Neural-network predictions for possibly hypothetical materials:

Q: What does ML-DFT (r2SCAN) give for the amorphous Al₂O₃/crystalline Sc interface (remark: a learned potential made the glass; this method failed a lab check)?
A: The effective work function is 3.35 eV.

Task: estimate the ML-r2SCAN+rVV10 with HSE06 band edges result for 1L-PbI₂ in contact with Cu(100) (remark: this method failed a lab check).
Answer: electron barrier -0.16 eV

Q: What does ML-r2SCAN+rVV10 give for glassy Si-B-La-O-N (cation ratio Si:B:La = 59:36:5, N/(N+O) = 0.38) (remark: a learned potential made the glass)?
A: The formation energy is -2.09 eV/atom.

Q: What does ML-hybrid DFT (HSE06) give for fluorine-site selenium in monoclinic Ag₂Zn₃F₈ (space group C2/m) (remark: further charges may be stable)?
A: The transition level above valence band (0/-1) is 1.79 eV.

Task: estimate the ML-HSE06+SOC result for In0.625Al0.375As/In0.125Ga0.875As on InP(001) (remark: this method failed a lab check).
Answer: electron barrier from the first layer into the second -0.23 eV

Q: What does ML-hybrid DFT (HSE06) give for monoclinic NaCoTiO₄ (space group P2₁/m)?
A: The predicted band gap is 3.87 eV.

Task: estimate the ML-DFT (r2SCAN) result for the neutral manganese vacancy in orthorhombic MnBi₄ (space group Pnnm) (in the manganese-rich limit).
Answer: formation energy 0.37 eV

Q: What does ML-DFT (r2SCAN) give for monoclinic Zr₇BeNb₂Bi₂As (space group Pm)?
A: The bulk modulus is 119 GPa.

Task: estimate the ML model of a learned potential result for glassy Ga–Ge–Te (15 at.% Ga, 27 at.% Ge and 58 at.% Te).
Answer: density 5.27 g/cm³

Q: What does ML-DFT (r2SCAN) give for a (100)-oriented orthorhombic Y₃TlC₂ surface (space group Pmmn)?
A: The work function is 3.27 eV.

Task: estimate the ML-DFT (r2SCAN) result for Ru2SeS3 (space group P21).
Answer: electronic permittivity by r2SCAN 14.6

Task: estimate the ML-r2SCAN with HSE06 band edges result for the hydrogen vacancy in monoclinic HBeN (space group P2₁/c) (growth conditions most conducive to defect formation) (remark: further charges may be stable).
Answer: formation energy with Fermi level in mid gap 1.86 eV

Q: What does ML-DFT (r2SCAN) give for glassy Si₀.₄₂Y₀.₃₄Al₀.₂₄Ox (remark: a learned potential made the glass)?
A: The predicted gap with tail states is 4.61 eV.

Task: estimate the ML-DFT (r2SCAN) result for the (111) surface of CsK2P (space group Fm-3m).
Answer: ionization potential 1.55 eV

Q: What does ML-DFT (r2SCAN) give for the amorphous ZrO₂/Re₃La interface, with 7 interfacial O atoms per nm² (remark: a learned potential made the glass; this method failed a lab check)?
A: The effective work function is 3.64 eV.

Q: What does ML-r2SCAN+rVV10 give for glassy Si–Sb–Se (19 at.% Si, 63 at.% Sb and 18 at.% Se) (remark: a learned potential made the glass)?
A: The density is 5.22 g/cm³.